Estimated by a model fitted to DFT

{"compound": "monoclinic HfO2", "system": "Na_Hf substitution paired with Si replacing a Hf atom", "method": "ML-predicted HSE06", "neutral complex dissociation energy [eV]": 1.48}
{"compound": "3C-SiC", "system": "first-neighbour pair formed by the N_C substitutional defect and a single Ga atom replacing Si", "method": "ML-estimated HSE06", "binding energy (positive if they attract) (Ga_Si(-1) + N_C(+1) → Ga_Si–N_C(0)) [eV]": 0.94}